Q: What does ML-r²SCAN+rVV10 with HSE06 band edges give for 1L MoSi2N4 on a Cu(111) electrode (remark: this method failed a lab check)?
A: The electron injection barrier is 0.60 eV.

Task: estimate the ML-r²SCAN+rVV10 with HSE06 band edges result for 1L arsenene on a Pb(111) electrode (remark: this method failed a lab check).
Answer: electron injection barrier 0.59 eV

Task: estimate the ML-r²SCAN+rVV10 with HSE06 band edges result for 1L BiOBr on a Pt(100) electrode (remark: this method failed a lab check).
Answer: electron injection barrier -0.15 eV

Task: estimate the ML-r²SCAN+rVV10 with HSE06 band edges result for 1L α-In2Se3 (tetrahedral In down) on a VTe2 electrode (remark: this method failed a lab check).
Answer: electron injection barrier 0.87 eV

Q: What does ML-r²SCAN+rVV10 with HSE06 band edges give for 1L MoS2 on a Ta(110) electrode (remark: this method failed a lab check)?
A: The electron injection barrier is 0.88 eV.

Q: What does ML-r²SCAN+rVV10 with HSE06 band edges give for 1L WSSe (S side down) on an Ag(111) electrode (remark: this method failed a lab check)?
A: The electron injection barrier is 0.33 eV.

Q: What does ML-r²SCAN+rVV10 with HSE06 band edges give for 1L α-In2Se3 (tetrahedral In down) on a 1T-TaS2 electrode (remark: this method failed a lab check)?
A: The electron injection barrier is 1.10 eV.

Task: estimate the ML-r²SCAN+rVV10 with HSE06 band edges result for 1L WSe2 on a Cr(110) electrode (remark: this method failed a lab check).
Answer: electron injection barrier 0.79 eV

Q: What does ML-r²SCAN+rVV10 with HSE06 band edges give for 1L α-In2Se3 (octahedral In down) on an Al(110) electrode (remark: this method failed a lab check)?
A: The electron injection barrier is -0.34 eV.

Q: What does ML-r²SCAN+rVV10 with HSE06 band edges give for monolayer PtS2 on RhTe2 (remark: this method failed a lab check)?
A: The electron injection barrier is 0.88 eV.

Q: What does ML-r²SCAN+rVV10 with HSE06 band edges give for 1L Bi2Te3 on a ZrC(100) electrode (remark: this method failed a lab check)?
A: The electron injection barrier is -0.75 eV.

Q: What does ML-r²SCAN+rVV10 with HSE06 band edges give for 1L BiOCl on a Ta2Se electrode (remark: this method failed a lab check)?
A: The electron injection barrier is -0.29 eV.